At the ML-r2SCAN+rVV10 level, amorphous Zn75In23Ga2 oxide (remark: a learned potential made the glass) shows a ΔEf of -1.60 eV per atom.
According to ML-HSE, the (100) surface of RbCrO3Br (P21/c) (from the bulk band edges) has an IP of 7.96 eV.
At the ML-r2SCAN+rVV10 with HSE06 band edges level, Cmcm Pd3Te2(021) on Pn-3m Ag2O(110) (remark: this method failed a lab check) shows an electron Schottky barrier of 0.38 eV.
According to ML-r2SCAN with HSE06 band edges, the Pt3In–AlGaN2 (0001) interface (remark: this method failed a lab check) has an electron Schottky barrier of 2.14 eV.
According to ML-HSE, CrSn4O11 (P-1) has a predicted energy band gap of 2.45 eV.
According to ML-r²SCAN, monoclinic Sr2Al2Bi3SbO11 (P2_1/m) has a high-frequency dielectric constant ε∞ (r2SCAN) of 4.30.
According to ML-r²SCAN, orthorhombic Ta10Al3AgN20 (Cmcm) has a formation energy of -1.14 eV per atom.
According to ML-HSE, S on N's site in Zn3BN3 (P4/mmm) (remark: further charges may be stable) has an E(+/0) - E_VBM of 1.00 eV.
According to ML-HSE06 with spin–orbit coupling, the junction between Hg0.5625Cd0.4375Se and In0.1875Ga0.8125As0.5625Sb0.4375, coherently strained to (001)-oriented InP (remark: this method failed a lab check) has a CBO (In0.1875Ga0.8125As0.5625Sb0.4375 relative to Hg0.5625Cd0.4375Se) of 0.85 eV.
According to ML-r²SCAN, the Y2In–Si (100) interface, with Li segregation has an interfacial energy γ of -0.36 J/m^2.
According to ML-r²SCAN, orthorhombic LaAlN2 (Pbca) has a formation energy of -1.53 eV per atom.
At the ML-HSE level, trigonal Ge2SiSe3 (P3m1) shows a predicted energy band gap of 0.41 eV.
At the ML-r²SCAN level, BaSc2Al (P4mm) shows a rigidity modulus of 21.8 GPa.
At the ML model of a dielectric-dependent hybrid with spin–orbit coupling level, the junction between Sr0.5Pb0.5SnO3 and PbSn0.25Ti0.75O3, coherently strained to (001)-oriented Ca0.5Pb0.5Zr0.5Ge0.5O3 (remark: this method failed a lab check) shows a VBO (Sr0.5Pb0.5SnO3 relative to PbSn0.25Ti0.75O3) of -0.40 eV.
According to ML-r²SCAN, the tetragonal YZr2Ru3 (100) surface (P4/mmm) has a surface energy σ of 2.33 J/m^2.
At the ML-r²SCAN level, the hexagonal LaHfCu4 (0001) surface (P6/mmm) shows an E_vac − EF of 2.36 eV.
According to ML-r2SCAN+rVV10, tetragonal RbVCr2O14 (I-4m2) has an incompressibility of 25.2 GPa.
According to ML-r²SCAN, amorphous Se52Ag32S16 (remark: a learned potential made the glass) has a DC dielectric constant of 20.8.
At the ML-r2SCAN+U+rVV10 level, triclinic Mn2AlCrF8 (P-1) shows a rigidity modulus of 29.4 GPa.
According to ML-r2SCAN with HSE06 band edges, the ScB2–SiGe (100) interface (remark: this method failed a lab check) has an electron Schottky barrier of 0.48 eV.
According to ML-r²SCAN, Ca3Ti2Sn9O25 (P-1) (at 300 K) has an isotopically pure lattice thermal conductivity of 2.54 W/(m·K).
At the ML-r2SCAN with HSE06 band edges level, tin-site vanadium in tetragonal Mg2SnGeP4 (I-4) (remark: further charges may be stable) shows an E(+/0) - E_VBM of 0.34 eV.
According to ML-r2SCAN+rVV10, hexagonal Mg4OI6 (P6_3mc) has an effective mass (holes) of 1.94 m_e.
At the ML-r²SCAN level, the tetragonal Sc4Mg5Zr (103) surface (P4/mmm) shows a surface energy σ of 1.20 J/m^2.